Machine-learning estimates for real and hypothetical materials (not calculations).

When a (001)-oriented AsCa3P surface in No. 62 (from the bulk band edges) is calculated with ML-r2SCAN+rVV10, the ionization potential (IP) is 2.89 eV.
We ran ML-r2SCAN+rVV10 on a (001)-oriented AlGaNa2Te4 surface in No. 121 (from the bulk band edges) and found that its ionization potential (IP) is 4.11 eV.
We ran ML-HSE06 hybrid DFT on a (012)-oriented AlBiO5Sr2 surface in No. 7 (from the bulk band edges) and found that its ionization potential (IP) is 5.87 eV.
We ran ML-HSE06 hybrid DFT on a (11-20)-oriented Na6NiO4 surface in No. 186 (from the bulk band edges) and found that its ionization potential (IP) is 2.93 eV.
We ran ML-HSE06 hybrid DFT on the (101) surface of ReTcSO6 in P1 (from the bulk band edges) and found that its ionization potential (IP) is 7.69 eV.
When a (010)-oriented InNbO4 surface in No. 30 (from the bulk band edges) is calculated with ML-r2SCAN meta-GGA, the ionization potential (IP) is 8.06 eV.
We ran ML-HSE06 hybrid DFT on a (010)-oriented Rh2O3(II)-type Ga2O3 surface (from the bulk band edges) and found that its ionization potential (IP) is 8.63 eV.
When a (0001)-oriented Ac3CdNaO6 surface in No. 149 (from the bulk band edges) is calculated with ML-r2SCAN meta-GGA, the ionization potential (IP) is 4.04 eV.
When a (10-1)-oriented Ca2O8Si3 surface in No. 14 (from the bulk band edges) is calculated with ML-r2SCAN meta-GGA, the ionization potential (IP) is 6.72 eV.
We ran ML-r2SCAN meta-GGA on a (01-12)-oriented B6O18Sr7Zr surface in No. 148 (from the bulk band edges) and found that its ionization potential (IP) is 5.80 eV.
When a (100)-oriented BaClF surface in No. 129 (from the bulk band edges) is calculated with ML-r2SCAN meta-GGA, the ionization potential (IP) is 6.60 eV.
When a (11-22)-oriented Cl6Cs2Th surface in No. 164 (from the bulk band edges) is calculated with ML-r2SCAN+rVV10, the ionization potential (IP) is 7.77 eV.
When a (010)-oriented AsLaO3 surface in No. 33 (from the bulk band edges) is calculated with ML-HSE06 hybrid DFT, the ionization potential (IP) is 6.20 eV.
We ran ML-r2SCAN+U on a (131)-oriented honeycomb layered Co2Na3O6Sb surface (from the bulk band edges) and found that its ionization potential (IP) is 4.53 eV.
We ran ML-r2SCAN meta-GGA on a (103)-oriented Be2CuGaS4 surface in No. 121 (from the bulk band edges) and found that its ionization potential (IP) is 5.60 eV.
We ran ML-HSE06 hybrid DFT on the (10-11) surface of NaAlSbH in R-3m (from the bulk band edges) and found that its ionization potential (IP) is 4.36 eV.
We ran ML-HSE06 hybrid DFT on the (010) surface of BeMg(AsO4)F in Pc (from the bulk band edges) and found that its ionization potential (IP) is 9.66 eV.
We ran ML-HSE06 hybrid DFT on a (010)-oriented CaMgO14P4Si surface in No. 1 (from the bulk band edges) and found that its ionization potential (IP) is 10.06 eV.
When a (11-1)-oriented K6O7Ti2 surface in No. 14 (from the bulk band edges) is calculated with ML-r2SCAN meta-GGA, the ionization potential (IP) is 4.13 eV.
We ran ML-r2SCAN meta-GGA on a (010)-oriented BaMg4O5 surface in No. 12 (from the bulk band edges) and found that its ionization potential (IP) is 4.18 eV.
We ran ML-r2SCAN meta-GGA on the (101) surface of Be3Si2O7 in P21 (from the bulk band edges) and found that its ionization potential (IP) is 8.54 eV.
We ran ML-r2SCAN+U on a (011)-oriented CrO7P2Ra surface in No. 14 (from the bulk band edges) and found that its ionization potential (IP) is 3.54 eV.
When a (010)-oriented Al2ClCsO7V2 surface in No. 28 (from the bulk band edges) is calculated with ML-HSE06 hybrid DFT, the ionization potential (IP) is 6.07 eV.
We ran ML-HSE06 hybrid DFT on a (111)-oriented BaBeO4Sr2 surface in No. 81 (from the bulk band edges) and found that its ionization potential (IP) is 4.14 eV.
We ran ML-r2SCAN+rVV10 on a (110)-oriented AlN4SbZn2 surface in No. 7 (from the bulk band edges) and found that its ionization potential (IP) is 5.85 eV.
When the (130) surface of LaVO4 in Cmcm (from the bulk band edges) is calculated with ML-r2SCAN meta-GGA, the ionization potential (IP) is 7.37 eV.
We ran ML-r2SCAN meta-GGA on the (111) surface of RaGd2O4 in Fd-3m (from the bulk band edges) and found that its ionization potential (IP) is 2.21 eV.
We ran ML-HSE06 hybrid DFT on a (102)-oriented Bi2BrO4Tb surface in No. 123 (from the bulk band edges) (remark: 4f levels left out) and found that its ionization potential (IP) is 6.32 eV.
When a (100)-oriented ordered SnTe0.5S0.5 surface in No. 26 (from the bulk band edges) is calculated with ML-HSE06 hybrid DFT, the ionization potential (IP) is 4.63 eV.
We ran ML-r2SCAN meta-GGA on the (10-17) surface of CsScTe2 in R-3m (from the bulk band edges) and found that its ionization potential (IP) is 3.71 eV.
When a (1-10)-oriented Al2Cs2O9V2 surface in No. 2 (from the bulk band edges) is calculated with ML-HSE06 hybrid DFT, the ionization potential (IP) is 7.93 eV.
We ran ML-r2SCAN meta-GGA on a (001)-oriented AgIn3Mg6Na2Se12 surface in No. 2 (from the bulk band edges) and found that its ionization potential (IP) is 5.24 eV.